Estimates, from a fitted model

# ML-estimated total thermal conductivity [W/(cm K)]; ML-estimated Young's modulus [GPa]
BiAgSN2 0.0165 67
KSnBr3 0.00430 18.9
Ca2NiRe4O10Cl2 0.0342 113
ScCoSb 0.0463 154
Zn4Sb2O9 0.051 161
LiCdSb 0.0312 59
lithium aluminum disulfide 0.104 60
Ba5Ga2Sb6 0.0091 49.1